Approximate values from a learned model (not simulated directly):

Q: What does ML-r2SCAN give for BaYPd$_8$As$_2$ [P6/mmm]?
A: The Poisson ratio is 0.359.

Q: What does ML-r²SCAN+U give for CuCrVO$_4$ [Cmcm]?
A: The Poisson ratio is 0.331.

Q: What does ML-r2SCAN give for As$_2$RhZnP [Imm2]?
A: The Poisson ratio is 0.291.

Q: What does ML-r2SCAN give for Ba$_2$InThO$_6$ [P4$_2$/m]?
A: The Poisson ratio is 0.313.

Task: estimate the ML-r2SCAN result for Fe$_3$Co$_3$B$_2$Te [P4$_2$/mcm].
Answer: Poisson ratio 0.286

Q: What does ML-r2SCAN give for DyNb$_{24}$Al$_6$In$_3$ [I4/mmm]?
A: The Poisson ratio is 0.344.

Task: estimate the ML-r2SCAN result for Ta$_3$ZnN [Cmcm].
Answer: Poisson ratio 0.302

Task: estimate the ML-r2SCAN result for YHfIrAs$_2$ [P6$_3$mc].
Answer: Poisson ratio 0.313

Task: estimate the ML-r2SCAN result for NdFe4Si12 [Im-3].
Answer: Poisson ratio 0.243

Q: What does ML-r2SCAN give for BaTi2Rh [Cmcm]?
A: The Poisson ratio is 0.319.

Q: What does ML-r²SCAN+rVV10 give for Y2SnSbTe2 [P-4m2]?
A: The Poisson ratio is 0.265.

Q: What does ML-r2SCAN give for Mn3FeSb2 [P-4m2]?
A: The Poisson ratio is 0.293.